Note: every value here is a machine-learned estimate of the named method's result; none was calculated or measured. Some random noise has been added.

For a substitutional P atom at the interface between YPt2 and Si(110) (remark: an idealized interface), ML-estimated r2SCAN gives the interfacial segregation energy (energy at the preferred interface site, taking the semiconductor interior as zero) as -0.88 eV.
What does ML-estimated r2SCAN give for the segregation energy per dopant atom of the a-In0.9P0.1O1.6/Si(001) interface with Be on a host lattice site (remark: an idealized interface; a learned potential made the glass)? about -2.2 eV.
Note that the ML-estimated r2SCAN energy of segregation (dopant at the optimal interface site minus dopant in the semiconductor) for B at a site normally held by Si at the interface between Mo3Ga and Si(111) (remark: an idealized interface) is -0.8 eV.
If ML-estimated r2SCAN is used for an interface between Cr and Si(111) containing one Ge atom in place of a host Si atom (remark: an idealized interface), the resulting interface segregation energy is 0.16 eV.
ML-estimated r2SCAN puts the interfacial dopant segregation energy for an extra Cr atom between lattice sites where a-Y0.8Al0.2O1.5 meets Si(001) (remark: an idealized interface; a learned potential made the glass) at -0.26 eV.
The interfacial dopant segregation energy for a single Li interstitial at the interface between a-Y0.8Sr0.2O1.4 and Si(001) (remark: an idealized interface; a learned potential made the glass), according to ML-estimated r2SCAN, is -0.8 eV.
The ML-estimated r2SCAN number for the segregation energy (final minus initial energy as the dopant leaves the semiconductor interior for the best interface site) of interstitial Li in the interfacial region of PdTe/SiGe(001) (remark: an idealized interface) is about -1.21 eV.
Result for the Ni interstitial at the boundary between Si(001) and a film of a-Y0.8Sr0.2O1.4 (remark: an idealized interface; a learned potential made the glass), ML-estimated r2SCAN level, bulk-to-interface transfer energy (dopant energy at the best interface site minus that in the semiconductor): -0.12 eV.
For the segregation energy (final minus initial energy as the dopant leaves the semiconductor interior for the best interface site) of an interstitial Cl atom at the interface of SiGe(001) with an overlayer of a-Ti0.8Si0.2O2 (remark: an idealized interface; a learned potential made the glass), ML-estimated r2SCAN yields about -1.8 eV.
In the case of one O atom in an interstitial position at the plane of contact between Hf and Ge(001) (remark: an idealized interface), the dopant segregation energy (best interface site relative to the semiconductor interior, negative if the interface is preferred) from ML-estimated r2SCAN is -3.14 eV.
In this work, the interface segregation energy for the Pt3Si/SiGe(001) heterointerface hosting interstitial vanadium (remark: an idealized interface) at the ML-estimated r2SCAN level is about -2.83 eV.
Here the segregation energy (best interface site versus semiconductor bulk, negative values favour pile-up) for Be occupying one Si site at the junction of Co and SiGe(110) (remark: an idealized interface) is given by ML-estimated r2SCAN as -1.1 eV.
The ML-estimated r2SCAN result for the interface segregation energy of the Ca/Si(110) interface with substitutional N on the Si site (remark: an idealized interface) is -2.4 eV.
The segregation energy (energy change on moving the dopant from inside the semiconductor to its most stable interface site) obtained with ML-estimated r2SCAN for Bi on the Si sublattice at the junction of Bi and Si(001) (remark: an idealized interface) is about -1.7 eV.
What does ML-estimated r2SCAN give for the energy of segregation (dopant at the optimal interface site minus dopant in the semiconductor) of the Cu/Si(110) interface with the Al_i defect (remark: an idealized interface)? -2.4 eV.
The segregation energy (best interface site versus semiconductor bulk, negative values favour pile-up) obtained with ML-estimated r2SCAN for C at a site normally held by Si located at the SiGe(001)/Hf5Ge3 boundary (remark: an idealized interface) is -2.22 eV.
When an extra C atom between lattice sites located at the Ge(111)/Ti2Ga3 boundary (remark: an idealized interface) is treated with ML-estimated r2SCAN, the interfacial dopant segregation energy is -3.2 eV.
